amorphous Si0.4Te0.35Se0.25 was studied in ML-r2SCAN+rVV10 (remark: a learned potential made the glass), where its mass density (ρ) equals 3.81 g cm⁻³.